# Neural-network predictions for possibly hypothetical materials (not first-principles results)

## AlAs(100) (F-43m) covered by CuSe2(010) (Pnnm)
ML-r2SCAN+rVV10 with HSE06 band edges results
remark: this method failed a lab check
electron barrier: 1.24 eV

## amorphous Ta56La24Ge20 oxide
ML-r2SCAN+rVV10 results
remark: a learned potential made the glass
Young's modulus: 83 GPa

## LiCaAlF6 [P6322]
ML-r2SCAN+rVV10 results
estimated band gap: 7.71 eV

## PtBi on AlGaN2(000-1)
ML-r2SCAN with HSE06 band edges results
remark: this method failed a lab check
electron barrier: 2.97 eV

## Na2Nb4O11(001) [P-42m]
ML-r2SCAN+U results
surface energy: 0.88 J/m2

## Sr3ZnNb2O9(01-12) [P-3m1]
ML-r2SCAN meta-GGA results
ionization potential: 5.86 eV

## CsSiTe2 [C2/m]
ML-r2SCAN meta-GGA results
remark: without LO-TO splitting
highest zone-center phonon: 492 cm-1

## Li3SbO4 [P2/c], Ni_Li
ML-r2SCAN with HSE06 band edges results
remark: further charges may be stable
transition level above valence band (+1/0): 4.21 eV

## OsAsSe [P21/c]
ML-r2SCAN meta-GGA results
bulk modulus: 166 GPa

## K4Gd3HoSiGe3Se16 [P-1]
ML-HSE06 hybrid DFT results
remark: 4f levels left out
estimated band gap: 2.51 eV

## SrV2O6(101) (Pnma) on a Si(111) (Fd-3m) substrate, fit 4
ML-r2SCAN+rVV10 with HSE06 band edges results
valence offset (film less substrate): -3.13 eV

## ScN on top of a-Al2O3
ML-r2SCAN meta-GGA results
remark: a learned potential made the glass
unrelaxed work of separation: 1.83 J/m²